Estimated by a model fitted to DFT

{"compound": "beta-Si3N4", "space_group": "P63/m", "system": "Mg on Si's site next to Sb on Si's site", "method": "estimated HSE", "binding energy (isolated defects minus complex) for (Mg_{Si}–Sb_{Si})^-3 formed from Mg_{Si}^-2 + Sb_{Si}^-1 [eV]": -0.65}
{"compound": "alpha-quartz SiO2", "space_group": "P3_221", "system": "Na-N pair (Na_{i}–N_{i})", "method": "ML-estimated HSE", "binding energy (isolated defects minus complex) for neutral defects [eV]": 5.21}